compound & functional & remark & ΦBn [eV] \\
\hline
BaPd(010) contact on Na2Se(110), fit 3 & ML-r²SCAN+rVV10 with HSE06 band edges & this method failed a lab check & 0.21 \\
Fd-3m TiW(100) [bcc (100)] on Pn-3m Cu2O(110) & ML-r²SCAN+rVV10 with HSE06 band edges & this method failed a lab check & 0.77 \\
Ir2P(110) contact on hexagonal BN(0001) & ML-r²SCAN+rVV10 with HSE06 band edges & this method failed a lab check & 3.22 \\
LaMg3(111) contact on Zn2SnO4(001) [spinel (100)] & ML-r²SCAN+rVV10 with HSE06 band edges & this method failed a lab check & -0.25 \\
Pm-3m BaMoO3(100) on Pnma Ca2SiO4(010) & ML-r²SCAN+rVV10 with HSE06 band edges & this method failed a lab check & 1.86 \\
Fm-3m YSb(100) on Fm-3m Li2Te(111) & ML-r²SCAN+rVV10 with HSE06 band edges & this method failed a lab check & 1.62 \\
Ca(100) contact on Ba2NF(10-14) & ML-r²SCAN+rVV10 with HSE06 band edges & this method failed a lab check & 0.00 \\
YMg(110) contact on tetragonal GeO2(100) & ML-r²SCAN+rVV10 with HSE06 band edges & this method failed a lab check & -0.28 \\
β-Co(111) contact on Si3Ge(112) [diamond structure (110)] & ML-r²SCAN+rVV10 with HSE06 band edges & this method failed a lab check & 0.38 \\
Pd(100) contact on hexagonal CdSe(10-10), fit 4 & ML-r²SCAN+rVV10 with HSE06 band edges & this method failed a lab check & 0.20 \\
TiN(100) contact on YCuO2(11-20) & ML-r²SCAN+rVV10 with HSE06 band edges & this method failed a lab check & 1.32 \\
P6/mmm LaGa2(10-11) on Pm-3m BaSnO3(100) & ML-r²SCAN+rVV10 with HSE06 band edges & this method failed a lab check & -0.68 \\